# ML estimates (not simulated directly)

triclinic ZnCr2F12 [P-1]
functional: ML-HSE06
electronic permittivity: 2.70

orthorhombic SrLa2O4 [Pnma]
functional: ML-HSE06
electronic permittivity: 3.88

orthorhombic dipotassium selenate [Pnma]
functional: ML-HSE06
electronic permittivity: 2.33

tetragonal SrYCuScO5 [P4mm]
functional: ML-PBEsol+U
electronic permittivity: 5.65

hexagonal LaAuS2 [P63/mmc]
functional: ML-HSE06
electronic permittivity: 5.08

Bi2Pd3O8 [C2/m]
functional: ML-r²SCAN
electronic permittivity: 10.3

orthorhombic Ca3MgO4 [Cmmm]
functional: ML-r²SCAN
electronic permittivity: 3.48

hexagonal Gd3AuSiS7 [P63]
functional: ML-HSE06
electronic permittivity: 6.78

tetragonal Cr3B7O13F [I4mm]
functional: ML-r2SCAN+U and HSE06
electronic permittivity: 2.88

rhombohedral NaTlI2Br2 [R-3m]
functional: ML-HSE06
electronic permittivity: 4.00

tetragonal SrSb2O4 [P42/mbc]
functional: ML-r²SCAN
electronic permittivity: 3.89

tetragonal AgCNH2Zn2 [I-42d]
functional: ML-HSE06
electronic permittivity: 4.93

orthorhombic KCrP3SO13 [Pnnm]
functional: ML-HSE06, on the structure from r2SCAN
electronic permittivity in HSE06: 3.02

orthorhombic sodium hyperoxide [Pnnm]
functional: ML-r2SCAN and HSE06
electronic permittivity: 2.16

orthorhombic Ba2CaAlO4Br [Fmmm]
functional: ML-HSE06
electronic permittivity: 3.39

cubic Rb2LiBiF6 [Fm-3m]
functional: ML-r²SCAN
electronic permittivity: 2.42